Machine-learning estimates, not calculations

According to estimated HSE06, a nearest-neighbor pair of an extra, interstitial O atom and Ta at a Sn site in rutile SnO2 in P42/mnm has a binding energy (positive if they attract) (Ta_Sn(+1) + O_i(+1) → Ta_Sn–O_i(+2)) of -0.03 eV.